Estimated by a model fitted to DFT

wurtzite gallium(III) nitride [P63mc, No. 186], defect pair of gallium-site niobium and an interstitial lithium atom by ML-HSE → complex binding energy (positive if bound) for Nb(Ga) (q = +1) + Li(i) (q = +1) → (Nb(Ga)–Li(i)) (q = +2) -0.29 eV
zinc blende Si0.5Ge0.5 [F-43m, No. 216], defect pair of silicon-site arsenic and germanium-site indium, an ordered alloy by surrogate HSE → complex binding energy (positive if bound) for As(Si) (q = +1) + In(Ge) (q = -1) → (As(Si)–In(Ge)) (q = 0) 0.65 eV
ferroelectric orthorhombic hafnia, defect pair of hafnium-site magnesium and oxygen-site phosphorus by estimated HSE → complex binding energy (positive if bound) for Mg(Hf) (q = -2) + P(O) (q = +7) → (Mg(Hf)–P(O)) (q = +5) 4.02 eV
diamond-cubic germanium [Fd-3m, No. 227], defect pair of a substitutional zinc impurity and an interstitial nickel atom by surrogate HSE → complex binding energy (positive if bound) for neutral pair from neutral constituents 0.74 eV
zincite (zinc(II) oxide), defect pair of zinc-site boron and an interstitial beryllium atom by ML-HSE → complex binding energy (positive if bound) for B(Zn) (q = +1) + Be(i) (q = +2) + 2 e⁻ → (B(Zn)–Be(i)) (q = +1) 0.2 eV
diamond cubic silicon, defect pair of a substitutional platinum impurity and an interstitial chromium atom by surrogate HSE → complex binding energy (positive if bound) for Pt(Si) (q = -1) + Cr(i) (q = +1) → (Pt(Si)–Cr(i)) (q = 0) 1.33 eV
4H-silicon carbide, defect pair of silicon-site chlorine and an interstitial potassium atom by ML-predicted HSE → complex binding energy (positive if bound) for Cl(Si) (q = -1) + K(i) (q = +1) → (Cl(Si)–K(i)) (q = 0) 1.54 eV
monoclinic ZrO2 [P21/c], Fe on Zr's site next to Lu on Zr's site by ML-estimated HSE → complex binding energy (positive if bound) for Fe(Zr) (q = +1) + Lu(Zr) (q = 0) → (Fe(Zr)–Lu(Zr)) (q = +1) 0.45 eV
cubic aluminum arsenide, defect pair of aluminum-site indium and an interstitial copper atom by surrogate HSE → complex binding energy (positive if bound) for In(Al) (q = 0) + Cu(i) (q = -1) → (In(Al)–Cu(i)) (q = -1) 0.13 eV
β-gallium(III) oxide, defect pair of a gallium self-interstitial and a gallium self-interstitial by ML-estimated HSE → complex binding energy (positive if bound) for neutral pair from neutral constituents 0.69 eV
zircon (ZrSiO4), defect pair of silicon-site tungsten and an interstitial nickel atom by ML-HSE → complex binding energy (positive if bound) for W(Si) (q = -2) + Ni(i) (q = 0) → (W(Si)–Ni(i)) (q = -2) 1.14 eV
zinc blende indium(III) phosphide, defect pair of phosphorus-site gallium and an interstitial lithium atom by surrogate HSE → complex binding energy (positive if bound) for Ga(P) (q = -2) + Li(i) (q = +1) → (Ga(P)–Li(i)) (q = -1) 0.81 eV
corundum (aluminum oxide), defect pair of aluminum-site calcium and an interstitial nickel atom by estimated HSE → complex binding energy (positive if bound) for Ca(Al) (q = -1) + Ni(i) (q = +2) → (Ca(Al)–Ni(i)) (q = +1) 1.22 eV
alpha-stannous oxide [P4/nmm, No. 129], defect pair of tin-site molybdenum and an interstitial copper atom by ML-predicted HSE → complex binding energy (positive if bound) for neutral pair from neutral constituents 0.23 eV
ordered Hf0.5Zr0.5O2 [Pc, No. 7], defect pair of hafnium-site gallium and zirconium-site potassium, an ordered alloy by surrogate HSE → complex binding energy (positive if bound) for Ga(Hf) (q = 0) + K(Zr) (q = +1) → (Ga(Hf)–K(Zr)) (q = +1) 1.3 eV
zinc blende boron nitride, defect pair of an interstitial copper atom and an interstitial hydrogen atom by ML-estimated HSE → complex binding energy (positive if bound) for neutral pair from neutral constituents 3.07 eV
bixbyite indium(III) oxide [Ia-3, No. 206], defect pair of indium-site lithium and indium-site yttrium by estimated HSE → complex binding energy (positive if bound) for Fermi level at the host's own trapped hole's level 0.32 eV
HfSiO4 [I41/amd], Hf on Si's site next to Mn on Si's site by estimated HSE → complex binding energy (positive if bound) for Hf(Si) (q = 0) + Mn(Si) (q = -1) → (Hf(Si)–Mn(Si)) (q = -1) 0.33 eV
α-quartz silicon dioxide, defect pair of silicon-site aluminum and an interstitial lithium atom by surrogate HSE → complex binding energy (positive if bound) for neutral pair from neutral constituents 7.39 eV
zinc blende gallium(III) phosphide, defect pair of gallium-site magnesium and an interstitial chlorine atom by surrogate HSE → complex binding energy (positive if bound) for Mg(Ga) (q = -1) + Cl(i) (q = +1) → (Mg(Ga)–Cl(i)) (q = 0) 0.87 eV
CuAu-I ordered In0.5Ga0.5As [P-4m2, No. 115], defect pair of gallium-site aluminum and gallium-site manganese, an ordered alloy by ML-predicted HSE → complex binding energy (positive if bound) for Al(Ga) (q = 0) + Mn(Ga) (q = -1) → (Al(Ga)–Mn(Ga)) (q = -1) 0.02 eV
2H-tungsten disulphide [P63/mmc, No. 194], defect pair of sulfur-site nitrogen and an interstitial oxygen atom by surrogate HSE → complex binding energy (positive if bound) for neutral pair from neutral constituents 0.44 eV
calcium fluoride [Fm-3m, No. 225], defect pair of fluorine-site carbon and an interstitial lithium atom by estimated HSE → complex binding energy (positive if bound) for neutral pair from neutral constituents 5.21 eV
2H-aluminum nitride, defect pair of aluminum-site lithium and an interstitial chlorine atom by ML-predicted HSE → complex binding energy (positive if bound) for Li(Al) (q = -2) + Cl(i) (q = -1) → (Li(Al)–Cl(i)) (q = -3) -0.26 eV